amorphous Si96Sr4 oxynitride with 10% N was studied in an ML model of a learned potential, where its density equals 2.40 g/cm3.
Within ML-DD-RSH-CAM, a Hg-on-S antisite (Hg_S) in Cd4 Hg4 S11 Zn3 in P-1 (remark: further charges may be stable) is found to have a (0/+1) charge transition level above the VBM of 1.95 eV.
Within ML-r²SCAN, a Cu2Sb/InAlP2(001) Schottky junction is found to have an interface energy of 0.57 J/m2.
Within ML-r²SCAN, the (30-31) surface of iron monoboride in P-6m2 is found to have an E_surf of 2.58 J/m2.
Within ML-r²SCAN with HSE06's shift, amorphous Sr61Si26Zn13 oxide (remark: a learned potential made the glass; this method failed a lab check) is found to have a predicted Tauc gap energy E_T of 4.50 eV.
Nb2Al4Ni2IrPd16Pt8 in P-6m2 was studied in ML-r²SCAN, where its bare plasma frequency ω_pl equals 2.85 eV.
The (11-21) surface of Al4 As6 Mg1 Ru5 in P-6 was studied in ML-r²SCAN, where its E_surf equals 1.28 J/m2.
Within ML-r²SCAN, a neutral Au monovacancy (V_Au) in Al2 Au5 Cd1 in Immm (Au-rich) is found to have a defect formation energy of 0.55 eV.
Within ML-r²SCAN, Rh solute in Ti at 400 K is found to have an intergranular segregation free energy of -0.51 eV.
Within ML-r²SCAN, As2 S2 Te1 in R3m is found to have a formation energy from the elements of -0.04 eV/atom.
Cd1 Cl4 K2 in Pnma was studied in ML-HSE, where its optical dielectric constant equals 2.42.
Within ML-GGA-PBEsol, Nb1 Re2 in I4/mmm is found to have a bulk resistivity at room temperature of 12.8 μΩ cm.
cubic TmMg(110) deposited on orthorhombic Cu3PSe4(010) was studied in ML-r²SCAN+rVV10 with HSE06 band edges (remark: this method failed a lab check; 4f levels left out), where its n-SBH equals 0.49 eV.
a film of tetragonal AlInP2(100) [zincblende (110)] on orthorhombic NaMgF3(010) was studied in ML-r²SCAN+rVV10 (remark: this method failed a lab check), where its interfacial work of separation equals 0.76 J/m2.
Within ML-r²SCAN+rVV10, amorphous Mo70P24Ta6 oxide (remark: a learned potential made the glass) is found to have a Young's modulus E of 44.6 GPa.
A Se monovacancy (V_Se) in Bi1 Ga7 Se20 in Cm (in the growth that favours it most) was studied in ML-r²SCAN with HSE06 band edges (remark: further charges may be stable), where its defect formation enthalpy with the Fermi energy at midgap equals 0.74 eV.
Within ML-HSE, amorphous Ge33Si7Sb60 (remark: a learned potential made the glass) is found to have a predicted energy gap excluding band tails of 1.30 eV.
Within ML-r²SCAN+rVV10, C2/m ZnV2O6(10-1) on Pnma CaH2(001) (remark: this method failed a lab check) is found to have an interfacial work of separation of 1.19 J/m2.
Within ML-r²SCAN+rVV10 with HSE06 band edges, a substitutional In impurity at the Cu site (In_Cu) in Cu3 Ge4 K1 S12 Si3 in P-43n (remark: further charges may be stable) is found to have a (0/+1) charge transition level above the VBM of 1.49 eV.
Within ML-r²SCAN, Ge12 Ir12 Na2 Rb2 Sr1 Y3 in P4mm is found to have a shear elastic modulus of 37.3 GPa.
Within ML-r²SCAN+rVV10, amorphous Lu92Si8 oxide (remark: a learned potential made the glass) is found to have a density of 8.85 g/cm3.
melt-quenched amorphous Pt0.14Ge0.06Te0.2S0.6 was studied in an ML model of a learned potential, where its density equals 3.65 g/cm3.
a Pt3In/N-terminated diamond(001) Schottky junction was studied in ML-r²SCAN with HSE06 band edges (remark: this method failed a lab check), where its n-SBH equals 3.32 eV.
Within ML-r²SCAN, LiIO4·3H2O in P63mc is found to have a high-frequency dielectric constant ε_∞ (r2SCAN) of 2.65.